Within ML-r2SCAN with hybrid band edges, the Si–a-SrO<sub>0.73</sub>N<sub>0.18</sub> interface (remark: a learned potential made the glass; this method failed a lab check) is found to have a conduction-band offset ΔE<sub>c</sub> (insulator minus the semiconductor) of 0.24 eV.
the 4H-SiC–a-Hf<sub>0.6</sub>Gd<sub>0.4</sub>O<sub>1.8</sub> interface was studied in ML-r2SCAN with hybrid band edges (remark: a learned potential made the glass; this method failed a lab check), where its conduction-band offset ΔE<sub>c</sub> (insulator minus the semiconductor) equals 0.55 eV.
Within ML-r2SCAN with hybrid band edges, the 4H-SiC–a-Si<sub>2</sub>La<sub>2</sub>O<sub>7</sub> interface (remark: a learned potential made the glass; this method failed a lab check) is found to have a conduction-band offset ΔE<sub>c</sub> (insulator minus the semiconductor) of 1.82 eV.
the 1L MoSe<sub>2</sub>–a-Ti<sub>0.9</sub>Sc<sub>0.1</sub>O<sub>1.95</sub> interface was studied in ML-r2SCAN with hybrid band edges (remark: a learned potential made the glass; this method failed a lab check), where its conduction-band offset ΔE<sub>c</sub> (insulator minus the semiconductor) equals 0.11 eV.
the InGaAs<sub>2</sub>–a-Ta<sub>0.6</sub>Mg<sub>0.4</sub>O<sub>1.9</sub> interface was studied in ML-r2SCAN with hybrid band edges (remark: a learned potential made the glass; this method failed a lab check), where its conduction-band offset ΔE<sub>c</sub> (insulator minus the semiconductor) equals 2.54 eV.
Within ML-r2SCAN with hybrid band edges, the GaN–a-Si<sub>2</sub>Ta<sub>2</sub>O<sub>9</sub> interface (remark: a learned potential made the glass; this method failed a lab check) is found to have a conduction-band offset ΔE<sub>c</sub> (insulator minus the semiconductor) of 1.89 eV.
the GaN–a-Ti<sub>0.9</sub>Si<sub>0.1</sub>O<sub>2</sub> interface was studied in ML-r2SCAN with hybrid band edges (remark: a learned potential made the glass; this method failed a lab check), where its conduction-band offset ΔE<sub>c</sub> (insulator minus the semiconductor) equals 0.78 eV.
Within ML-r2SCAN with hybrid band edges, the GaN–a-MgO<sub>0.73</sub>N<sub>0.18</sub> interface (remark: a learned potential made the glass; this method failed a lab check) is found to have a conduction-band offset ΔE<sub>c</sub> (insulator minus the semiconductor) of 0.15 eV.
amorphous In0.5Y0.5O1.29N0.14 on 4H-SiC was studied in ML-r2SCAN with hybrid band edges (remark: a learned potential made the glass; this method failed a lab check), where its conduction-band offset ΔE<sub>c</sub> (insulator minus the semiconductor) equals -1.56 eV.
Within ML-r2SCAN with hybrid band edges, the GaN–a-Mg<sub>0.9</sub>Si<sub>0.1</sub>O<sub>1.1</sub> interface (remark: a learned potential made the glass; this method failed a lab check) is found to have a conduction-band offset ΔE<sub>c</sub> (insulator minus the semiconductor) of 1.38 eV.
Within ML-r2SCAN with hybrid band edges, the GaN–a-La<sub>0.8</sub>Mg<sub>0.2</sub>O<sub>1.4</sub> interface (remark: a learned potential made the glass; this method failed a lab check) is found to have a conduction-band offset ΔE<sub>c</sub> (insulator minus the semiconductor) of 1.68 eV.
the 1L WSe<sub>2</sub>–a-AlSmO<sub>3</sub> interface was studied in ML-r2SCAN with hybrid band edges (remark: a learned potential made the glass; this method failed a lab check; 4f levels left out), where its conduction-band offset ΔE<sub>c</sub> (insulator minus the semiconductor) equals 2.31 eV.
amorphous Si0.6Pr0.4O1.8 on InAs was studied in ML-r2SCAN with hybrid band edges (remark: a learned potential made the glass; this method failed a lab check; 4f levels left out), where its conduction-band offset ΔE<sub>c</sub> (insulator minus the semiconductor) equals 4.18 eV.
Within ML-r2SCAN with hybrid band edges, the 4H-SiC–a-Sn<sub>0.6</sub>Pr<sub>0.4</sub>O<sub>1.8</sub> interface (remark: a learned potential made the glass; this method failed a lab check; 4f levels left out) is found to have a conduction-band offset ΔE<sub>c</sub> (insulator minus the semiconductor) of -1.27 eV.
Within ML-r2SCAN with hybrid band edges, the GaN–a-PTaO<sub>5</sub> interface (remark: a learned potential made the glass; this method failed a lab check) is found to have a conduction-band offset ΔE<sub>c</sub> (insulator minus the semiconductor) of 2.06 eV.
Within ML-r2SCAN with hybrid band edges, the GaSb–a-TbO<sub>1.09</sub>N<sub>0.27</sub> interface (remark: a learned potential made the glass; this method failed a lab check; 4f levels left out) is found to have a conduction-band offset ΔE<sub>c</sub> (insulator minus the semiconductor) of 1.61 eV.
the 1L MoTe<sub>2</sub>–a-GaO<sub>0.33</sub>N<sub>0.78</sub> interface was studied in ML-r2SCAN with hybrid band edges (remark: a learned potential made the glass; this method failed a lab check), where its conduction-band offset ΔE<sub>c</sub> (insulator minus the semiconductor) equals -0.13 eV.
Within ML-r2SCAN with hybrid band edges, the 4H-SiC–a-TaScO<sub>4</sub> interface (remark: a learned potential made the glass; this method failed a lab check) is found to have a conduction-band offset ΔE<sub>c</sub> (insulator minus the semiconductor) of 0.43 eV.
the Ge<sub>7</sub>Sn–a-Ga<sub>0.7</sub>Ba<sub>0.3</sub>O<sub>1.35</sub> interface was studied in ML-r2SCAN with hybrid band edges (remark: a learned potential made the glass; this method failed a lab check), where its conduction-band offset ΔE<sub>c</sub> (insulator minus the semiconductor) equals 1.67 eV.
the GaN–a-Pr<sub>2</sub>Ge<sub>2</sub>O<sub>7</sub> interface was studied in ML-r2SCAN with hybrid band edges (remark: a learned potential made the glass; this method failed a lab check; 4f levels left out), where its conduction-band offset ΔE<sub>c</sub> (insulator minus the semiconductor) equals 1.45 eV.
amorphous Hf0.6Tm0.4O1.8 on 4H-SiC was studied in ML-r2SCAN with hybrid band edges (remark: a learned potential made the glass; this method failed a lab check; 4f levels left out), where its conduction-band offset ΔE<sub>c</sub> (insulator minus the semiconductor) equals 0.63 eV.
Within ML-r2SCAN with hybrid band edges, the GaN–a-Be<sub>0.6</sub>Sb<sub>0.4</sub>O<sub>1.6</sub> interface (remark: a learned potential made the glass; this method failed a lab check) is found to have a conduction-band offset ΔE<sub>c</sub> (insulator minus the semiconductor) of 0.59 eV.
amorphous La0.6Sc0.4O1.5 on monolayer MoS2 was studied in ML-r2SCAN with hybrid band edges (remark: a learned potential made the glass; this method failed a lab check), where its conduction-band offset ΔE<sub>c</sub> (insulator minus the semiconductor) equals 3.66 eV.
Within ML-r2SCAN with hybrid band edges, the InGaSb<sub>2</sub>–a-Hf<sub>0.7</sub>Ge<sub>0.3</sub>O<sub>2</sub> interface (remark: a learned potential made the glass; this method failed a lab check) is found to have a conduction-band offset ΔE<sub>c</sub> (insulator minus the semiconductor) of 2.72 eV.
Within ML-r2SCAN with hybrid band edges, the 1L MoS<sub>2</sub>–a-Ga<sub>0.7</sub>Al<sub>0.3</sub>O<sub>1.09</sub>N<sub>0.27</sub> interface (remark: a learned potential made the glass; this method failed a lab check) is found to have a conduction-band offset ΔE<sub>c</sub> (insulator minus the semiconductor) of 0.65 eV.
the GaN–a-Ti<sub>0.9</sub>Ta<sub>0.1</sub>O<sub>1.76</sub>N<sub>0.2</sub> interface was studied in ML-r2SCAN with hybrid band edges (remark: a learned potential made the glass; this method failed a lab check), where its conduction-band offset ΔE<sub>c</sub> (insulator minus the semiconductor) equals 0.45 eV.
the 4H-SiC–a-Hf<sub>0.8</sub>Mg<sub>0.2</sub>O<sub>1.8</sub> interface was studied in ML-r2SCAN with hybrid band edges (remark: a learned potential made the glass; this method failed a lab check), where its conduction-band offset ΔE<sub>c</sub> (insulator minus the semiconductor) equals 0.90 eV.
the Si–a-TmYO<sub>3</sub> interface was studied in ML-r2SCAN with hybrid band edges (remark: a learned potential made the glass; this method failed a lab check; 4f levels left out), where its conduction-band offset ΔE<sub>c</sub> (insulator minus the semiconductor) equals 1.63 eV.
the SiGe–a-Hf<sub>0.9</sub>Sc<sub>0.1</sub>O<sub>1.67</sub>N<sub>0.19</sub> interface was studied in ML-r2SCAN with hybrid band edges (remark: a learned potential made the glass; this method failed a lab check), where its conduction-band offset ΔE<sub>c</sub> (insulator minus the semiconductor) equals 1.81 eV.
Within ML-r2SCAN with hybrid band edges, the Ge–a-P<sub>0.7</sub>Si<sub>0.3</sub>O<sub>2.35</sub> interface (remark: a learned potential made the glass; this method failed a lab check) is found to have a conduction-band offset ΔE<sub>c</sub> (insulator minus the semiconductor) of 4.55 eV.
the InGaAs<sub>2</sub>–a-Nb<sub>2</sub>Zr<sub>2</sub>O<sub>9</sub> interface was studied in ML-r2SCAN with hybrid band edges (remark: a learned potential made the glass; this method failed a lab check), where its conduction-band offset ΔE<sub>c</sub> (insulator minus the semiconductor) equals 1.73 eV.
the 1L MoSe<sub>2</sub>–a-Al<sub>0.8</sub>Sn<sub>0.2</sub>O<sub>1.6</sub> interface was studied in ML-r2SCAN with hybrid band edges (remark: a learned potential made the glass; this method failed a lab check), where its conduction-band offset ΔE<sub>c</sub> (insulator minus the semiconductor) equals 0.29 eV.